# A fitted model's guesses for materials that may not exist

compound & space group & case & theory & depth of the defect's deepest level from the nearer band edge [eV] \\
\hline
AgCuBeSiTe$_4$ & Pc, #7 & B$_\text{i}$ defect & ML-r2SCAN, against HSE06's band edges & 0.50 \\
Bi$_3$(Se$_2$O$_5$)(SeO$_3$)$_3$F & P2$_1$, #4 & As$_\text{Se}$ defect & ML-r2SCAN, against HSE06's band edges & 1.76 \\